Estimates, from a fitted model

# ML-estimated lattice parameter a [Å]; ML-estimated highest phonon frequency [cm⁻¹]
KMgAs3O9 (space group P-6c2) = 6.95 986
Ca0.1Ba0.9MnAsF (space group P4/nmm) = 4.260 283
La2Pt2O7 (space group Fd-3m) = 10.12 667
Ba3Ca2P2O2 (space group I4/mmm) = 4.680 411
Nb3Os2 (space group P6_3/mmc) = 4.428 282
Na5LaCu2N12O24 (space group Pn-3) = 10.00 1490
NbAl0.3Ni2Pt0.7 (space group Fm-3m) = 6.42 296
Ba3Ta2Mg0.9Ni0.1O9 (space group P-3m1) = 5.715 824
La2.85Bi0.15Ag0.82SnS7 (space group P63) = 10.74 389
La1.2Sr2.673Ba0.027RuO7.31 (space group R-3m) = 6.083 740
Li1.54K0.4As1.53Cu0.53 (space group F-43m) = 5.898 408
MnPdCl2 (space group Fm-3m) = 5.343 279
Mg2NiN2 (space group I4/mmm) = 3.190 771
SrFe2As0.7P1.3 (space group I4/mmm) = 3.881 372
NaTbCu2P2 (space group P-3m1) = 3.959 300
Fe2.7Cu0.3Si (space group Fm-3m) = 6.049 368
Yb3Sc2Al3O12 (space group Ia-3d) = 11.18 824
CeV2Pd10 (space group I4/mmm) = 4.595 231
FeSnV4O8 (space group Fd-3m) = 9.45 697
MnLi2CO4 (space group P6_3cm) = 6.171 1532
CsTbTe2 (space group R-3m) = 4.526 145
LaNiGa3Ge (space group I4/mmm) = 4.306 257
ErCu7.96Ga4.04 (space group I4/mmm) = 8.37 280
Zn1.7Cd1.3P2 (space group P4_2/nmc) = 6.235 327
Dy0.8Y0.2MnO3 (space group P6_3cm) = 7.09 701
LaCo4P12 (space group Im-3) = 8.10 475
MgV2Ag2O7 (space group P42/mnm) = 7.12 893
DyOSb (space group I4/mmm) = 3.906 457
BiGaCl4O (space group I-4) = 10.13 698
Pd0.8256Sn0.0344Se (space group P6_3/mmc) = 8.12 235
Ti2.98Ga0.8869Al0.0771Ge0.056 (space group P6_3/mmc) = 6.159 324
Cu0.95Ag0.05Te0.32Se1.7 (space group P6_3/mmc) = 8.25 237